| Crystal | Symmetry | Method | Remark | ω$_{max}$(Γ) [cm^-1] |
|---|---|---|---|---|
| K4PuF10 | C2/m | ML-r²SCAN+U | without LO-TO splitting | 549 |
| Ca1 Ga3 La1 O7 | P2$_1$ | ML-DFT (r2SCAN) | without LO-TO splitting | 784 |
| Al1 As8 B6 In1 | P$\bar{4}$3m | ML-r²SCANh | without LO-TO splitting | 677 |
| SrMnGa2NiF12 | P21 | ML-r²SCAN+U | without LO-TO splitting | 603 |